Neural-network predictions for possibly hypothetical materials (not simulated directly):

ML-r2SCAN meta-GGA run on Zr-Co-Ga compound ZrCoGa4 [Cmcm, no. 63] finished: lowest plasmon = 15.7 eV